Approximate values from a learned model (not calculations).

The (110) surface of Ba3W2O9 in I-43m (from the bulk band edges) was studied in ML-DFT (r2SCAN), where its ionization potential equals 5.7 eV.
Within ML-hybrid DFT (HSE06), the (1 3 0) PaLa3S7 surface in Cmcm (from the bulk band edges) is found to have an ionization potential of 5.8 eV.
Within ML-hybrid DFT (HSE06), the (1 1 0) VNbO5 surface in P42/m (from the bulk band edges) is found to have an ionization potential of 9.6 eV.
the (0001) AlScZn2O5 surface in P63/mmc (from the bulk band edges) was studied in ML-DFT (r2SCAN), where its ionization potential equals 5.8 eV.
the (0 1 0) C10H18O3 surface in P-1 (from the bulk band edges) was studied in ML-r2SCAN+rVV10, where its ionization potential equals 5.5 eV.
The (20-1) surface of SnTe2O5 in C2/c (from the bulk band edges) was studied in ML-hybrid DFT (HSE06), where its ionization potential equals 5.7 eV.
the (1 0 0) InAg2NaF6 surface in P21/c (from the bulk band edges) was studied in ML-DFT (r2SCAN), where its ionization potential equals 6.6 eV.
Within ML-hybrid DFT (HSE06), the (010) surface of Nd7S6Cl9 in P2/c (from the bulk band edges) (remark: 4f levels left out) is found to have an ionization potential of 6.5 eV.